Estimated by a model fitted to DFT

- Pt(111)/Nb-ended NbB₂(0001): ML-predicted r2SCAN+rVV10 (remark: this method has passed no lab check, and failed one on pairs that react) work of separation 6.14 J/m²
- Te(101̄0) (P3₁21) with an InGaSb₂(001) (P4̄m2) [zincblende (100)] overlayer: ML-predicted r2SCAN+rVV10 work of separation 0.42 J/m²